Mg$_{2}$InBiO$_{6}$ (space group No. 14)
functional: ML-r²SCAN
E$_{f}$: -1.9 eV/atom

Ta$_{2}$TiGa$_{6}$Au$_{2}$ (space group No. 182), neutral point defect Va$_{\mathrm{Ga}}$, in the gallium-rich limit
functional: ML-r²SCAN
defect formation energy: 1.0 eV